Estimated by a model fitted to DFT

We ran ML-estimated r²SCAN+rVV10 on P4/nmm PbBrF(001) on P42/m PdS(001) and found that its work of separation is 0.34 J/m².
When R3m GeTe(11-20) on Ia-3 Mg3P2(110) is calculated with ML-estimated r²SCAN+rVV10, the work of separation is 0.98 J/m².
When Sn(100) on VSi-ended V3Si(001) (A15 structure) is calculated with ML-estimated r²SCAN+rVV10 (remark: this method has passed no lab check, and failed one on pairs that react), the work of separation is 2.41 J/m².
When FeCo(110) on MnSb(10-10) is calculated with ML-estimated r²SCAN+rVV10, the work of separation is 2.94 J/m².